Estimates for ideal, clean interfaces

cubic CoSi₂ (110)/β-Ta₂N (101̄0) by ML-predicted r2SCAN+rVV10 => ideal work of separation 3.63 J m-2
Imm2 Cu2GeTe3(010) on P212121 BaSiO3(001) by ML-predicted r2SCAN+rVV10 (remark: this method failed a lab check: work of separation) => ideal work of separation 0.33 J m-2
ZrO2-terminated cubic perovskite-type BaZrO₃ (001)–K (110) interface by ML-predicted r2SCAN+rVV10 (remark: this method failed a lab check: a work of adhesion's change between two substrates) => ideal work of separation 0.63 J m-2
cubic LaSn₃ (100)/orthorhombic La₃TaO₇ (100) by ML-predicted r2SCAN+rVV10 (remark: this method failed a lab check: work of separation) => ideal work of separation 1.08 J m-2
Cmcm VB(010) on P4/mmm MnIr(110) by ML-predicted r2SCAN+rVV10 => ideal work of separation 5.34 J m-2
cubic CaO (100)/tetragonal SrTiN₂ (001) by ML-predicted r2SCAN+rVV10 => ideal work of separation 0.59 J m-2
L12 NbRh₃ (110)/cubic HfC (100) by ML-predicted r2SCAN+rVV10 => ideal work of separation 3.22 J m-2
P63/mmc InSe(0001) on P-3m1 Pr2O3(01-11) by ML-predicted r2SCAN+rVV10 => ideal work of separation 0.46 J m-2
cubic LaSb (100)/orthorhombic GaO₂H (100) by ML-predicted r2SCAN+rVV10 (remark: this method failed a lab check: work of separation) => ideal work of separation 0.86 J m-2
Pbam Y4C5(100) on P6/mmm YSi2(11-20) by ML-predicted r2SCAN+rVV10 => ideal work of separation 1.25 J m-2
Al₂O₃ (112̄0) (corundum type)–Sc (0001) interface by ML-predicted r2SCAN+rVV10 (remark: this method failed a lab check: a work of adhesion's change between two substrates) => ideal work of separation 2.31 J m-2
bct Pa (101)/hexagonal WSe₂ (0001) by ML-predicted r2SCAN+rVV10 (remark: this method failed a lab check: work of separation) => ideal work of separation 1.27 J m-2